Machine-learning estimates, not calculations

We ran surrogate r²SCAN+rVV10 on I4/mmm tungsten disilicide (110) on top of Pm-3m MgAg(100) and found that its work of separation is 2.4 J/m².
When I-43d yttrium sesquicarbide (110) on top of P4/nmm bismuth oxyiodide (001) is calculated with surrogate r²SCAN+rVV10 (remark: this method failed a lab check: work of separation), the work of separation is 1.13 J/m².
We ran surrogate r²SCAN+rVV10 on Fm-3m argon(110) on top of I-42d copper indium diselenide (101) and found that its work of separation is 0.16 J/m².
We ran surrogate r²SCAN+rVV10 on C2/m titanium monoxide (20-1) on top of P63/mmc technetium(10-10) and found that its work of separation is 3.35 J/m².
When strontium(001) deposited on dinickel silicide (100) is calculated with surrogate r²SCAN+rVV10 (remark: this method has passed no lab check, and failed one on pairs that react), the work of separation is 2.11 J/m².
When P-3m1 Ag2F(10-10) on F-43m ZnSe(100) is calculated with surrogate r²SCAN+rVV10 (remark: this method failed a lab check: work of separation), the work of separation is 1.31 J/m².
When I4/mmm TiH2(112) on Cmcm Hf3AlN(001) is calculated with surrogate r²SCAN+rVV10, the work of separation is 2.97 J/m².
When P63/mcm Hf5Ge3(0001) on top of I4/mmm diplatinum silicide (101) is calculated with surrogate r²SCAN+rVV10, the work of separation is 3.64 J/m².